ML estimates for possibly hypothetical materials (not simulated directly):

crystal & space group & theory & absolute value of the spin polarization at EF [%] \\
\hline
NaGdRu3Zn2As & P4/nmm & ML-r2SCAN & 9.0 \\